Estimates, from a fitted model

For each compound: ML-estimated band gap [eV]; ML-estimated compression modulus [GPa]; ML-estimated Debye characteristic temperature [kelvins]; ML-estimated melting point [K]
Ba2Cu2PS5 | 2.72, 55, 270, 1362
CsTbTe3O8 | 3.39, 38, 230, 1195
Hf6BI12 | 1.04, 27, 140, 1185
Ba3.9Ca0.1TiAs4 | 0.81, 36, 200, 1591
ZnInGaSe2S2 | 2.64, 44, 250, 1336
K3Yb3P10O31 | 4.02, 51, 400, 1349
Y3.95Ho0.05TiTe4O4 | 0.22, 51, 250, 1762
Zn2NaCu3S5 | 1.38, 62, 290, 1179